Within ML-DFT (r2SCAN), TiSi4Ge4N12 (Pnna) is found to have a formation energy of -0.78 eV/atom. In3Ag3Br2Cl4F6 (I-4m2) was studied in ML-r2SCAN+rVV10, where its hole mass equals 4.2 m_e. a-Sn49Ga27Te16Se8 was studied in ML-r2SCAN+rVV10 (remark: a learned potential made the glass), where its formation energy equals -0.01 eV/atom. Within ML-DFT (r2SCAN), Sr9Ga8Sn4Pt12 (P42/mnm) is found to have a predicted band gap of 0.00 eV. Within ML-r2SCAN+rVV10, Sr2ScVO6 (Fm-3m) is found to have a formation energy of -3.30 eV/atom. Within ML-DFT (r2SCAN), amorphous 37.1La2O3-48.5WO3-14.4Ta2O5 (mol%) (remark: a learned potential made the glass) is found to have a static dielectric constant of 17.3. a LaRu2(111) [Fd-3m]/In2Se3(10-10) [P61] stack was studied in ML-r2SCAN+rVV10 (remark: this method failed a lab check), where its work of separation equals 2.13 J/m². Interstitial Li in GaNb3O9 (Pmc21) was studied in an ML model of the study of a defect (r2SCAN, against HSE06's band edges) (remark: further charges may be stable), where its defect's formation energy in mid-gap, under the growth that favours it equals -1.19 eV. Within ML-r2SCAN+rVV10, Pt(111)/1L h-BN is found to have a unrelaxed work of separation of 0.49 J/m². Within ML-DFT (r2SCAN), Ca2Ga2O5 (Pbca) is found to have a hole mass of 6.0 m_e. The (110) surface of CaCdZr2O6 (Pmc21) was studied in ML-DFT (r2SCAN), where its ionization energy equals 5.95 eV. Within ML-DFT (r2SCAN), YRhSn2 (151) (Cmcm) is found to have a surface energy of 0.93 J/m2. Within ML-r2SCAN+rVV10, AgZnGa3GeTe4 (P213) is found to have a predicted band gap of 0.78 eV. CuNbZr3 (Pbcm) was studied in ML-hybrid DFT (HSE06), where its formation energy equals -0.05 eV/atom. Within ML-r2SCAN, quasi-harmonic to first order, LiNi4Zn8 (I4/mmm) is found to have a mean linear thermal expansion at 300 K by r2SCAN of 15.7 10⁻⁶/K. ScTaPd6 (P4/mmm) was studied in ML-DFT (r2SCAN), where its bulk modulus equals 193 GPa.